The V_Co (q = 0) defect in CoZn8Mg8Ba (I4mm, #107) (Co-rich) was studied in ML-r²SCAN, where its defect formation energy equals 0.30 eV.
A neutral Se vacancy in K3SbSe4 (Cmc21) (Se-rich) was studied in ML-r2SCAN+rVV10, where its defect formation energy equals 0.91 eV.
The V_O (q = 0) defect in GdNO3 (Pnma, #62) (O-rich) was studied in ML-r2SCAN+U, where its defect formation energy equals 3.23 eV.
The V_Si (q = 0) defect in CoFeMoTaSi2 (Pmn2_1, #31) (Si-rich) was studied in ML-r²SCAN, where its defect formation energy equals 4.00 eV.
The V_O (q = 0) defect in Zr3Ca4O10 (I4/mmm, #139) (O-rich) was studied in ML-r²SCAN, where its defect formation energy equals 6.24 eV.
The V_Sn (q = 0) defect in Sn5HgRh2Rb (I4/mcm, #140) (Sn-rich) was studied in ML-r²SCAN, where its defect formation energy equals 0.97 eV.
The V_Ti (q = 0) defect in TiP5 (P2_1/m, #11) (Ti-rich) was studied in ML-r²SCAN, where its defect formation energy equals 4.06 eV.
Within ML-r2SCAN+rVV10, the V_Se (q = 0) defect in BiAgTeSe (P3m1, #156) (Se-rich) is found to have a defect formation energy of 1.84 eV.
A neutral Sn vacancy in YbMgSn (P63mc) (Sn-rich) was studied in ML-r²SCAN, where its defect formation energy equals 3.14 eV.
The V_Se (q = 0) defect in NiTa2Se7 (C2/m, #12) (Se-rich) was studied in ML-r2SCAN+rVV10, where its defect formation energy equals 0.92 eV.
A neutral O vacancy in Sr2Ti6O13 (C2/m) (O-rich) was studied in ML-r²SCAN, where its defect formation energy equals 5.80 eV.
Within ML-r²SCAN, the V_C (q = 0) defect in NbSc2SbC (P4/mmm, #123) (C-rich) is found to have a defect formation energy of 1.53 eV.